- amorphous 79PbO-21HfO$_2$ (mol%): ML-r2SCAN+rVV10 (remark: a learned potential made the glass) tensile modulus 39.5 GPa
- Os$_7$IrTi$_4$ (R3m, #160), (10-14) surface: ML-r2SCAN electron work function 4.37 eV
- FeCrMn$_2$As$_4$ (Pmma, #51): ML-r2SCAN B$_0$ 78 GPa
- Ca4N2HBr (R-3m), (0001) surface: ML-r2SCAN ionization potential 5.34 eV
- Sn$_3$MgBr$_8$ (R-3m, #166): ML-HSE06 predicted band gap E$_g$ 2.85 eV
- a-Ge$_{24}$Te$_{36}$Se$_{40}$: ML-r2SCAN with HSE06's shift (remark: a learned potential made the glass; this method failed a lab check) predicted Tauc band gap 0.99 eV
- SnHgAg$_2$S$_4$ (I-4, #82), bromine replacing sulfur (BrS): ML-r2SCAN with HSE06 band edges (remark: further charges may be stable) ε(+1/0) − E$_v$ 1.05 eV
- AgSrSeF (P4/nmm, #129), arsenic replacing selenium (AsSe): ML-HSE06 (remark: further charges may be stable) ε(0/−1) − E$_v$ 0.92 eV
- CdSe/GaSb heterostructure, pseudomorphic on CdSe$_{0.875}$Te$_{0.125}$(001): ML-HSE06+SOC (remark: this method failed a lab check) valence-band offset (CdSe minus GaSb) -1.41 eV
- Ca$_3$HfCu$_{12}$As$_7$Ru (P-62m, #189): ML-PBEsol B$_0$ 112 GPa
- amorphous Al71Si16Ta13 oxide: ML-r2SCAN (remark: a learned potential made the glass) ΔE$_f$ -3.06 eV per atom
- CuNa$_3$Br$_4$ (Pmn2$_1$, #31): ML-r2SCAN B$_0$ 19.2 GPa
- Cd$_2$Rb$_2$CsCl$_7$ (I4/mmm, #139): ML-HSE06 predicted band gap E$_g$ 3.97 eV
- La3Mg7Zn4 (C2/m): ML-r2SCAN bare plasma frequency ω$_{pl}$ 2.79 eV
- Pd$_2$SrSi$_2$ (P4/mmm, #123): ML-r2SCAN shear modulus μ 46.8 GPa
- SnAu$_2$Er$_2$ (P4/mbm, #127), (100) surface: ML-r2SCAN electron work function 4.22 eV
- LaBaON (Pca2$_1$, #29): ML-r2SCAN average electron effective mass 0.53 m0
- amorphous 87.6HfO$_2$-12.4Ta$_2$O$_5$ (mol%): ML-r2SCAN+rVV10 (remark: a learned potential made the glass) energy of formation -3.57 eV per atom
- P$_{13}$H$_{13}$N$_5$S (P-1, #2): ML-r2SCAN+rVV10 E$_f$ -0.19 eV per atom
- rhombohedral GeTe(11-20)/half-Heusler LiAlSi(110) interface: ML-r2SCAN+rVV10 (remark: this method failed a lab check) interface separation energy 1.18 J m⁻²
- Pt2Al7 (P-31m): ML-r2SCAN shear modulus μ 61 GPa
- La$_3$PN (P2$_1$/m, #11): ML-r2SCAN predicted band gap E$_g$ 0.00 eV
- Al$_2$K$_3$As$_3$ (P2$_1$/m, #11), oxygen replacing arsenic (OAs), in the growth that favours it most: ML-r2SCAN+rVV10 with HSE06 band edges (remark: further charges may be stable) ΔH$_f$ (E$_F$ = E$_{VBM}$ + E$_g$/2) 1.04 eV
- Y$_4$Sb$_2$O (I4/mmm, #139), (001) surface: an ML model of the study of adsorption in HSE06 (starting from r2SCAN's structures) energy of nitrogen adsorption with the Heyd–Scuseria–Ernzerhof (HSE06) functional -0.69 eV